Calculated results with some random noise added

| compound | case | functional | ε(0/-1) above the valence band maximum [eV] |
|---|---|---|---|
| baddeleyite-type HfO2 | La_Hf-Ta_Hf complex | approximate HSE06 | 5.37 |